Estimates, from a fitted model

Table. ML-estimated second-order elastic constant C12 [GPa].
AlSe5 (aluminum selenide): 5.7
Zn9.98Fe0.05Co2.84 intermetallic (I-43m): 81
SiMo1.5Pt1.5: 186
MgScNi4 intermetallic: 105
MnSnCu intermetallic: 58
LaSn1.53Pb1.47 intermetallic: 45.8
ZrPd2Co5: 137
Ba(CsO3)2: 23.2